About these data: all values are estimated by a machine-learned model of the named method and are neither calculated nor measured. Some random noise has been added.

Based on estimated r2SCAN, the bulk-to-interface transfer energy (dopant energy at the best interface site minus that in the semiconductor) for B at an interstitial site located at the Si(001)/WSi2 (MoSi2 type) boundary (remark: an idealized interface) is estimated at about -3.57 eV.
For the NiAl(110)/ReB2(11-20) (rhenium diboride structure) interface after the addition of 5.3 atoms/nm² of C (remark: this method has passed no lab check, and failed one on pairs that react), the relaxed work of separation (cost per unit area of detaching the film, with the impurity on the more favourable face) expected from estimated r2SCAN+rVV10 is 3.9 J/m2.
Estimated HSE06 | one F atom in an interstitial position added to a complex of one vacancy and three Mg on adjoining lattice sites in Ge (Fd-3m) | attachment energy (one extra neutral interstitial joining a neutral cluster, positive if bound) | about 4.0 eV
Note on Se occupying one Si site in the first coordination shell of Cu substituting for Ge in SiGe, ordered as zinc blende (the real alloy is random): pair binding energy (energy of the isolated neutral defects minus that of the neutral pair) with estimated HSE06 is 2.1 eV.
When a complex of O on the C sublattice and Y occupying one C site at nearest-neighbour separation in C (Fd-3m) (remark: all defects neutral) is treated with estimated HSE06, the binding energy is 7.2 eV.
Here the work of separation (relaxed separated slabs minus the joined interface, per unit area, with the impurity on its preferred side) for Au(001) on HfO2(-111) (baddeleyite structure) with 6.9 atoms of C per square nanometre between them (remark: this method failed a lab check: a work of adhesion's change between two substrates) is given by estimated r2SCAN+rVV10 as 0.6 J/m2.
At the estimated HSE06 level, the association energy (energy released on pairing, with all species neutral) for the Nb_Mo substitutional defect directly beside one As atom in place of a host S atom in monolayer MoS2 is 0.5 eV.
We report the estimated r2SCAN+rVV10 relaxed separation work for Mo(110) on N-ended ε-Fe2N-type Ta2N(11-21) with 2.0e14 S atoms per square centimetre between them (remark: this method has passed no lab check, and failed one on pairs that react) as 2.77 J/m².
For the S interstitial paired with a single Mn interstitial at nearest-neighbour distance in Ge (Fd-3m), we find the estimated HSE06 neutral-state binding energy to be 1.5 eV.
Q: What is the estimated r2SCAN+rVV10 work of separation after relaxation for a film of Au(001) on rutile-type IrO2(100) with Cl at an areal density of 10.6 nm^-2 at the interface (remark: this method has passed no lab check, and failed one on pairs that react)? A: 1.7 J/m2.
[estimated HSE06] The neutral complex binding energy for the nearest-neighbour configuration of a single Nb interstitial and the Al_Si substitutional defect in 4H-SiC is about 3.7 eV.
With exchange and correlation described by estimated r2SCAN, the relaxed interfacial work of separation for the Ni(111)/BaF2(111) (fluorite structure) junction incorporating 1.2e15 N atoms per square centimetre (remark: not checked against measurements) is 0.1 J/m².
The predicted relaxed interfacial work of separation for Pb(001) on rock salt-type TaN(110) with Cr at an areal density of 12.9 nm^-2 trapped beneath the film (remark: not checked against measurements), using estimated r2SCAN, is about 2.0 J/m².
Applied to the Sc_i defect in the first coordination shell of one Pt atom in an interstitial position in bulk 2H-WSe2 (remark: all defects neutral), estimated HSE06 gives the pair binding energy as about 0.5 eV.
For the Hf interstitial at an interface site in the CuAl/Si(001) stack (remark: an idealized interface), we find the estimated r2SCAN segregation energy (dopant energy at the best interface site minus that inside the semiconductor) to be about -3.1 eV.
Next is Au at an interstitial site directly beside one Nb atom in an interstitial position in GaSb, where estimated HSE06 puts the pair dissociation energy (energy needed to split the neutral pair into isolated neutral defects) at about 1.0 eV.
For the Au_Sn substitutional defect and a vacant Sn site side by side in litharge-type SnO (remark: all defects neutral), the defect-pair binding energy at the estimated HSE06 level of theory is about -0.2 eV.
